Estimates, from a fitted model

For each compound: ML-estimated fundamental gap [electronvolts]; ML-estimated enthalpy of formation [eV/atom]; ML-estimated Debye temperature [K]
Ba2MgMo0.99W0.01O6, 2.71 -2.91 470
KTe5Tl3, 0.60 -0.37 110
Si0.62Ge0.38, 1.02 -0.05 490
EuSiHgSe4, 2.16 -1.04 180
SBr4, 2.40 -0.13 120
Zn0.92Mg0.08O, 3.42 -1.89 430
V2SeN2O11, 2.66 -1.23 300
La0.08Nd0.92PO4, 7.69 -3.39 490